Approximate values: calculated results with some random noise added.

When Ia-3 Gd2O3(110) on Pa-3 ZnSe2(110) (remark: 4f levels left out) is treated with approximate r2SCAN+rVV10 with HSE06 band edges, the conduction offset (film less substrate) is 2.17 eV.
System: the monoclinic Bi2Se3O10(110)/monoclinic PrCuS2(110) interface (remark: 4f levels left out); functional: approximate r2SCAN+rVV10 with HSE06 band edges; conduction offset (film less substrate): -1.26 eV.
Next is the columbite CaNb2O6(010)/Ruddlesden-Popper Ba2ZrS4(001) interface, where approximate r2SCAN+rVV10 with HSE06 band edges puts the conduction offset (film less substrate) at 1.11 eV.
Within approximate r2SCAN+rVV10 with HSE06 band edges, the conduction offset (film less substrate) for F-43m AlSb(110) on P2/c ScTaO4(110) comes to about -0.2 eV.
The approximate r2SCAN+rVV10 with HSE06 band edges value of the conduction offset (film less substrate) for P3121 Te(10-10) on R-3c AlF3(11-20) is about -0.88 eV.
The table lists the approximate r2SCAN+rVV10 with HSE06 band edges conduction offset (film less substrate) for the monoclinic SrBi2O4(100)/rock-salt MgO(100) interface as -2.59 eV.
The conduction offset (film less substrate) that approximate r2SCAN+rVV10 with HSE06 band edges assigns to the cubic Sc2O3(110)/cubic RbF(100) interface is about 0.77 eV.
Here the conduction offset (film less substrate) for the orthorhombic MoO3(100)/tetragonal InGaP2(100) [zincblende (110)] interface is given by approximate r2SCAN+rVV10 with HSE06 band edges as about -1.73 eV.
The predicted conduction offset (film less substrate) for the hexagonal ZnO(0001)A/hexagonal InGaO3(0001) interface, using approximate r2SCAN+rVV10 with HSE06 band edges, is about -0.2 eV.
What does approximate r2SCAN+rVV10 with HSE06 band edges give for the conduction offset (film less substrate) of the cubic Y2O3(110)/cubic AlP(110) interface? 0.64 eV.
The approximate r2SCAN+rVV10 with HSE06 band edges prediction for the conduction offset (film less substrate) of the tetragonal FeF2(001)/trirutile ZnSb2O6(100) interface is 3.2 eV.
Checked the approximate r2SCAN+rVV10 with HSE06 band edges conduction offset (film less substrate) for the tetragonal CdZnTe2(112) [zincblende (110)]/hexagonal LiO(10-12) interface and got about -1.1 eV.
[approximate r2SCAN+rVV10 with HSE06 band edges] The conduction offset (film less substrate) for P21/m Bi2In4S9(001) on Cmm2 V2MoO8(010) is 1.55 eV.
In this work, the conduction offset (film less substrate) for the tetragonal Ba2OTe(001)/orthorhombic SrCO3(101) interface at the approximate r2SCAN+rVV10 with HSE06 band edges level is -1.23 eV.
